{"formula": "amorphous Ge53Sb10Si37", "xc": "an ML model of a learned potential", "density [g/cm³]": 4.5}
{"formula": "non-crystalline Si15As18Sb9Te42Se16 (at.%)", "xc": "an ML model of a learned potential", "density [g/cm³]": 4.7}
{"formula": "non-crystalline Si0.6Y0.4O1.24N0.37", "xc": "an ML model of a learned potential", "density [g/cm³]": 3.7}
{"formula": "non-crystalline Mg0.61Si0.39O1.27N0.08", "xc": "an ML model of a learned potential", "density [g/cm³]": 2.8}
{"formula": "non-crystalline Ge15Si29Te56 (at.%)", "xc": "an ML model of a learned potential", "density [g/cm³]": 4.4}
{"formula": "amorphous Ge42Ga4Se44S10", "xc": "an ML model of a learned potential", "density [g/cm³]": 4.4}
{"formula": "non-crystalline SiO2–Al2O3–Ta2O5 (77.3 mol% SiO2, 14.1 mol% Al2O3, 8.6 mol% Ta2O5)", "xc": "an ML model of a learned potential", "density [g/cm³]": 3.0}
{"formula": "non-crystalline Si0.91Y0.09O1.17N0.52", "xc": "an ML model of a learned potential", "density [g/cm³]": 2.8}
{"formula": "non-crystalline SiO2–Al2O3–TiO2 (72.5 mol% SiO2, 9.9 mol% Al2O3, 17.6 mol% TiO2)", "xc": "an ML model of a learned potential", "density [g/cm³]": 2.4}
{"formula": "non-crystalline SiO2–Ta2O5–SrO (46.2 mol% SiO2, 18.3 mol% Ta2O5, 35.5 mol% SrO)", "xc": "an ML model of a learned potential", "density [g/cm³]": 4.8}
{"formula": "non-crystalline Si0.51La0.28Y0.21O1.6N0.1", "xc": "an ML model of a learned potential", "density [g/cm³]": 4.3}
{"formula": "non-crystalline Ge8Si11S81 (at.%)", "xc": "an ML model of a learned potential", "density [g/cm³]": 1.9}
{"formula": "amorphous Sb49La41Mn10 oxynitride with 20% N", "xc": "an ML model of a learned potential", "density [g/cm³]": 5.4}
{"formula": "non-crystalline Ge16As17Te31Se36 (at.%)", "xc": "an ML model of a learned potential", "density [g/cm³]": 4.6}
{"formula": "non-crystalline Si0.54Al0.32Y0.14O1.24N0.35", "xc": "an ML model of a learned potential", "density [g/cm³]": 3.1}
{"formula": "non-crystalline Ga24Te55S21 (at.%)", "xc": "an ML model of a learned potential", "density [g/cm³]": 5.0}
{"formula": "non-crystalline Si6Sb10Se67S17 (at.%)", "xc": "an ML model of a learned potential", "density [g/cm³]": 3.9}
{"formula": "amorphous As22Se10Te68", "xc": "an ML model of a learned potential", "density [g/cm³]": 5.5}
{"formula": "non-crystalline Si0.51Mg0.49O1.08N0.29", "xc": "an ML model of a learned potential", "density [g/cm³]": 2.7}
{"formula": "non-crystalline SiO2–Al2O3–Sc2O3 (80.2 mol% SiO2, 16.8 mol% Al2O3, 3 mol% Sc2O3)", "xc": "an ML model of a learned potential", "density [g/cm³]": 2.4}
{"formula": "non-crystalline TiO2–SrO–MgO (50 mol% TiO2, 45 mol% SrO, 5 mol% MgO)", "xc": "an ML model of a learned potential", "density [g/cm³]": 4.3}
{"formula": "amorphous Si10Ge3S58Se29", "xc": "an ML model of a learned potential", "density [g/cm³]": 2.5}
{"formula": "non-crystalline La0.49Si0.32Ti0.14Y0.05O1.37N0.24", "xc": "an ML model of a learned potential", "density [g/cm³]": 5.0}
{"formula": "non-crystalline Ga13As6Te70Se11 (at.%)", "xc": "an ML model of a learned potential", "density [g/cm³]": 5.4}